Surrogate-model predictions

formula & symmetry & system & theory & remark & result \\
\hline
monoclinic HfO2 & P21/c & Cu on Hf's site next to Nb on Hf's site & ML-estimated DFT-HSE06 & shallow levels aren't counted & transition level (3−/4−) above E$_{v}$ 5.23 eV \\
4H-SiC & - & gold at the carbon position complexed with the fluorine interstitial (Au$_{\mathrm{C}}$–F$_{\mathrm{i}}$) & ML-predicted DFT-HSE06 & - & binding energy of the complex (isolated defects minus complex) for neutral pair from neutral constituents 2.59 eV \\